Estimated by a model fitted to DFT

We ran ML-estimated r²SCAN+rVV10 on trigonal Mg3Nb6O11 (10-10) grown on orthorhombic ZnCl2 (100) and found that its work of separation (WoS) is 1.44 J m-2.
We ran ML-estimated r²SCAN+rVV10 on cubic ScAl3 (100) grown on Cu3Au-type HfIr3 (111) and found that its work of separation (WoS) is 4.64 J m-2.
We ran ML-estimated r²SCAN+rVV10 on Fm-3m Rb2PtCl6(110) on Pnma SrH2(100) and found that its work of separation (WoS) is 0.37 J m-2.
When C2/m CoGe(110) on Im-3m Ta(100) is calculated with ML-estimated r²SCAN+rVV10, the work of separation (WoS) is 4.56 J m-2.
We ran ML-estimated r²SCAN+rVV10 on cubic ZrO2 (111) grown on rhombohedral B6P (0001) and found that its work of separation (WoS) is 2.37 J m-2.
We ran ML-estimated r²SCAN+rVV10 on the interface between Be (0001) and Y2Si2O7 (110) (thortveitite structure) (remark: this method failed a lab check: a work of adhesion's change between two substrates) and found that its interfacial cleavage energy is 0.92 J m-2.
When tetragonal HfH2 (112) grown on half-Heusler YPtSb (110) is calculated with ML-estimated r²SCAN+rVV10 (remark: this method failed a lab check: work of separation), the work of separation (WoS) is 2.57 J m-2.
When cubic CaSe (100) grown on defect chalcopyrite ZnAl2Te4 (100) is calculated with ML-estimated r²SCAN+rVV10, the work of separation (WoS) is 0.24 J m-2.